A fitted model's guesses (not first-principles results)

When barium cadmium telluride (Ba$_{2}$CdTe$_{3}$) (Pnma, orthorhombic) is calculated with ML-r2SCAN+rVV10, the effective mass of electrons is 0.4 m_e. When Ba$_{6}$HfTe$_{4}$H$_{4}$C$_{10}$S$_{7}$ (P-1, triclinic) is calculated with ML-r2SCAN+rVV10, the effective mass of electrons is 0.9 m_e. We ran ML-DFT-r2SCAN on TbZnSbO (P4/nmm, tetragonal) and found that its effective mass of electrons is 0.4 m_e. We ran ML-DFT-r2SCAN on Rb$_{3}$GeS$_{3}$ (C2/m, monoclinic) and found that its effective mass of electrons is 0.7 m_e. When calcium aluminum tin fluoride (Ca$_{6}$Al$_{3}$Sn$_{2}$F$_{29}$) (P4/mmm, tetragonal) is calculated with ML-r2SCAN+rVV10, the effective mass of electrons is 0.9 m_e. When Sc6TeI10 (P-1) is calculated with ML-r2SCAN+rVV10, the effective mass of electrons is 1.8 m_e. When silver rhodium aluminum sulfide (AgRh$_{4}$AlS$_{8}$) (P-1, triclinic) is calculated with ML-r2SCAN+rVV10, the effective mass of electrons is 0.8 m_e. We ran ML-r2SCAN+rVV10, without spin-orbit coupling, over all directions on lanthanum indium telluride (La$_{3}$InTe$_{6}$) (P2$_{1}$2$_{1}$2, orthorhombic) and found that its effective mass of electrons is 0.5 m_e. We ran ML-DFT-r2SCAN on sodium barium neptunium oxide (Na$_{3}$Ba$_{2}$NpO$_{6}$) (C2/m, monoclinic) and found that its effective mass of electrons is 16 m_e. When C$_{4}$H$_{8}$N$_{3}$O$_{3}$As (P-31m, trigonal) is calculated with ML-r2SCAN+rVV10, the effective mass of electrons is 2.7 m_e. We ran ML-r2SCAN+rVV10 on potassium mercury telluride (K$_{2}$HgTe) (P4/mmm, tetragonal) and found that its effective mass of electrons is 0.3 m_e. When ordered Ba$_{0.5}$Sr$_{0.5}$Br$_{2}$ (R-3m, rhombohedral) is calculated with ML-r2SCAN+rVV10, the effective mass of electrons is 0.6 m_e. We ran ML-DFT-r2SCAN on AgAlGe2O6 (C2/c) and found that its effective mass of electrons is 0.4 m_e. We ran ML-r2SCAN+rVV10 on cobalt mercury bromide (CoHg$_{2}$Br$_{4}$) (I-42m, tetragonal) and found that its effective mass of electrons is 0.6 m_e. When Bi$_{2}$S$_{6}$O$_{21}$ (P-1, triclinic) is calculated with ML-DFT-r2SCAN, the effective mass of electrons is 4 m_e. When La$_{12}$YTaTi$_{9}$O$_{40}$ (P-1, triclinic) is calculated with ML-DFT-r2SCAN, the effective mass of electrons is 2.3 m_e. When KGa(SeO$_{4}$)$_{2}$ (P-3m1, trigonal) is calculated with ML-DFT-r2SCAN, the effective mass of electrons is 0.5 m_e. We ran ML-HSE06 with spin-orbit coupling where it matters, over all directions on magnesium tungsten oxide (Mg$_{2}$WO$_{5}$) (C2/c, monoclinic) and found that its effective mass of electrons is 1.7 m_e. We ran ML-r2SCAN+rVV10 on LiUH$_{2}$Cl$_{8}$ (P-1, triclinic) and found that its effective mass of electrons is 17 m_e. When C4H16Mn2N2O14Sb2 (P21/c) is calculated with ML-r2SCAN+U+rVV10, the effective mass of electrons is 0.9 m_e. We ran ML-r2SCAN+rVV10 on cesium calcium tin iodide (Cs$_{2}$CaSnI$_{6}$) (Fm-3m, cubic) and found that its effective mass of electrons is 0.5 m_e. We ran ML-DFT-r2SCAN on Tb$_{6}$FeSi$_{2}$Te$_{7}$S$_{7}$ (P-1, triclinic) and found that its effective mass of electrons is 4 m_e. When sodium thallium titanium fluoride (NaTl$_{2}$TiF$_{6}$) (C2/m, monoclinic) is calculated with ML-r2SCAN+U+rVV10, the effective mass of electrons is 0.8 m_e. When barium yttrium manganese sulfide (BaY$_{2}$MnS$_{5}$) (I4/mcm, tetragonal) is calculated with ML-r2SCAN+rVV10, the effective mass of electrons is 0.6 m_e. We ran ML-DFT-r2SCAN on strontium molybdenum oxide (Sr$_{2}$MoO$_{5}$) (P1, triclinic) and found that its effective mass of electrons is 9 m_e. We ran ML-DFT-r2SCAN on WTiO5 (C2/c) and found that its effective mass of electrons is 0.9 m_e. When YAsSe$_{4}$ (P-1, triclinic) is calculated with ML-r2SCAN+rVV10, the effective mass of electrons is 0.6 m_e. We ran ML-DFT-r2SCAN on sodium scandium hafnium sulfide (NaScHf$_{2}$S$_{6}$) (P-31m, trigonal) and found that its effective mass of electrons is 0.9 m_e. When Tl2HgCl4 (Pnma) (carriers: electrons) is calculated with ML-HSE06 with spin-orbit coupling where it matters, over all directions, the effective mass of electrons is 0.9 m_e. When mercury tantalum oxide (Hg$_{2}$Ta$_{2}$O$_{7}$) (Ccce, orthorhombic) is calculated with ML-DFT-r2SCAN, the effective mass of electrons is 0.4 m_e. We ran ML-r2SCAN+rVV10 on Ge4Te3Se (R-3m) and found that its effective mass of electrons is 0.17 m_e.